Estimates for ideal, clean interfaces

HfN(100) [Fm-3m] on CaSc2O4(001) [Pnma]
functional: estimated r2SCAN+rVV10
remark: this method failed a lab check: work of separation
interfacial work of separation: 2 J/m^2

KLaO2(0001) [R-3m] on ZnS(10-10) [P6_3mc]
functional: estimated r2SCAN+rVV10
interfacial work of separation: 0.3 J/m^2

Zn3Mo2O9(001) [P2_1/m] on NaYS2(0001) [R-3m]
functional: estimated r2SCAN+rVV10
interfacial work of separation: 0.6 J/m^2

MgNb2O6(100) [Pbcn] on BN(110) [F-43m]
functional: estimated r2SCAN+rVV10
interfacial work of separation: 0.6 J/m^2